Crystal & Symmetry & Theory & Remark & top zone-centre optical mode [cm-1] \\
\hline
Li$_8$N$_2$O & I4$_1$md, No. 109 & ML-r2SCAN & without LO-TO splitting & 743 \\
ZrTe$_3$O$_8$ & Ia$\bar{3}$, No. 206 & ML-r2SCAN & without LO-TO splitting & 854 \\
Ra2U2O7 & Fd-3m & ML-r²SCAN+U & without LO-TO splitting & 710 \\
GaLaTeO$_6$ & P$\bar{1}$, No. 2 & ML-r2SCAN & without LO-TO splitting & 741 \\
BiSbO3 & R3c & ML-r²SCAN+U & without LO-TO splitting & 668 \\
MoIn$_2$O$_6$ & C2/c, No. 15 & ML-r2SCAN & without LO-TO splitting & 884 \\
NiSr$_3$O$_4$ & Pmn2$_1$, No. 31 & ML-r²SCAN+U & without LO-TO splitting & 550 \\
Sr$_3$Te$_2$Br$_2$ & P1, No. 1 & ML-r²SCAN+rVV10 & without LO-TO splitting & 150 \\